Machine-learning estimates for possibly hypothetical materials:

* Sr3In2O6 (space group I4/mmm), O_i diffusion, ion charge: -2, path: the easiest: ML-r²SCAN on a learned potential's paths diffusion energy barrier 0.88 eV
* a-SiO2/a-HfO2 (oxide layer: 50% Ag + 50% W): ML-r2SCAN (remark: a learned potential made the glass; this method failed a lab check; the HfO2 is largely crystalline) ΔVth -0.679 V